- C5H9N5S (space group No. 4), H_i center: ML-r2SCAN with HSE06 band edges (remark: further charges may be stable) transition level above valence band (+1/0) 2.00 eV
- Lu5AlS9 (space group No. 2), Cl_S center: ML-HSE06 (remark: further charges may be stable) transition level above valence band (+1/0) 2.81 eV
- CaGa2O4 (space group No. 33), Mn_Ga center: ML-HSE06 (remark: further charges may be stable) transition level above valence band (+1/0) 2.09 eV
- BeCdSi2As4 (space group I-4), As vacancy: ML-r2SCAN with HSE06 band edges (remark: further charges may be stable) transition level above valence band (+1/0) 0.40 eV
- Ca3Al2P4 (space group No. 15), Si_Al center: ML-DD-RSH-CAM (remark: further charges may be stable) transition level above valence band (+1/0) 1.90 eV
- Ba4Ta2O9 (space group No. 176), N_O center: ML-r2SCAN with HSE06 band edges (remark: further charges may be stable) transition level above valence band (+1/0) 1.68 eV
- CuGeAsS (space group R3m), interstitial Li: ML-r2SCAN with HSE06 band edges (remark: further charges may be stable) transition level above valence band (+1/0) 0.35 eV
- CaAl2S4 (space group Fddd), S on Al's site: ML-HSE06 (remark: further charges may be stable) transition level above valence band (+1/0) 1.52 eV
- KNb3O8 (space group No. 63), Cr_Nb center: ML-r2SCAN with HSE06 band edges (remark: further charges may be stable) transition level above valence band (+1/0) 1.83 eV
- Y2S3 (space group No. 164), Cl_S center: ML-r2SCAN with HSE06 band edges (remark: further charges may be stable) transition level above valence band (+1/0) 2.95 eV
- Te (space group No. 152), Sb_Te center: ML-r2SCAN+rVV10 with HSE06 band edges (remark: further charges may be stable) transition level above valence band (+1/0) 0.04 eV
- Mg5ZnO6 (space group No. 12), Al_Mg center: ML-r2SCAN with HSE06 band edges (remark: further charges may be stable) transition level above valence band (+1/0) 5.53 eV